ML-r2SCAN meta-GGA gives La2Ir2Zn3 (space group C2/m) a DOS at the Fermi level of 0.474 per eV per atom.

ML-HSE06 hybrid DFT predicts that KInF3 (space group Fm-3m) has an estimated smallest valence-to-conduction band separation at the same k-point of 4.61 eV.

ML-r2SCAN meta-GGA predicts that CaAg2 (space group Imma) has an imaginary part of the dielectric constant due to interband transitions at 5 eV of 3.68.

ML-r2SCAN shifted to the HSE06 gap gives Cs2Be(C2O4)2 (space group Pnma) a Δn(λ → ∞) of 0.110.

ML-r2SCAN+rVV10 predicts that RbAgHfS3 (space group P-1) has a ρ of 5.41 g/cc.

ML-r2SCAN meta-GGA gives BaSnTe2Pd4 (space group P-62m) a DOS at the Fermi level of 0.475 per eV per atom.

ML-r2SCAN+rVV10 predicts that Bi-H-Co glass (26 at.% H and 14 at.% Co, balance Bi, mass density 1.898 g cm⁻³) (remark: a learned potential made the glass) has an avg. bond length of 2.522 Å.

ML-r2SCAN+rVV10 and r2SCAN predicts that Ra2In8As2Se16S (space group P21) has a m*_pol (electron) of 0.45 mₑ.

ML-r2SCAN meta-GGA predicts that CaMg8Bi4Mo2Ru (space group Imm2) has a cohesive energy E_c of 2.80 eV per atom.

ML-r2SCAN+rVV10 with HSE06 band edges predicts that a F-for-S substitution (F_S) in SiSeS (space group P-6m2) (under the most favorable growth conditions for the defect) (remark: further charges may be stable) has a charge-state -1 formation energy (E_F at the VB maximum) of 3.15 eV.

ML-r2SCAN meta-GGA gives Li2TiCoSi2Ru (space group P-62m) a ρ of 5.17 g/cc.

ML-r2SCAN+SOC predicts that K2Na3V3O10 (space group C2/c) has a valence-band spin-splitting energy of 0.00 meV.

ML-r2SCAN meta-GGA predicts that Cu3Zn4Sn (space group I4/mmm) has a visible transmittance T_vis at a film thickness of 10 nm of 17.5 %.

ML-r2SCAN meta-GGA predicts that Ca3NiZn2 (space group Pnma) has a CIELAB lightness of 83.6.

ML-r2SCAN meta-GGA predicts that Mg2GaFeAu8 (space group R-3m) has an elastic stiffness C12 of 101 GPa.

ML-r2SCAN+rVV10 gives InGeO2 (space group Pnma) a vibrational Helmholtz energy A_vib at 100 K of 51.1 meV/atom.

ML-r2SCAN+U predicts that Ni2Mn3Mo(PO4)6 (space group P1) has an energy difference from the first conduction band to the next with the same spin of 0.25 eV.

ML-r2SCAN+U shifted to the HSE06 gap predicts that Bi2CoSnO6 (space group P21/c) has an estimated absorption onset relative to the band gap of 0.170 eV.

ML-HSE06+SOC predicts that the Ge0.1875Si0.8125/indium phosphide heterojunction, coherently strained to (001)-oriented GaAs has an estimated E_g(Si0.8125Ge0.1875) of 0.81 eV.

ML-r2SCAN meta-GGA predicts that Sc4CuZn2Sb (space group R-3m) has a ħω_p (intraband, unscreened) of 2.77 eV.

ML-r2SCAN meta-GGA gives SrPd7Pt4 (space group R-3) a root mean square (RMS) electron velocity on the Fermi surface of 2.08 ×10⁵ m/s.

ML-r2SCAN meta-GGA predicts that La2SPt3Ge4 (space group I422) has a largest principal value of ω_p of 4.05 eV.

ML-r2SCAN with HSE06 band edges gives β-Ga2O3 (001) with a LaPd3 overlayer (remark: this method failed a lab check) a p-type barrier height of 4.09 eV.

ML-r2SCAN meta-GGA gives BaGa3(BO3)4 (space group R32) a vibrational Helmholtz energy A_vib at 50 K of 93.6 meV/atom.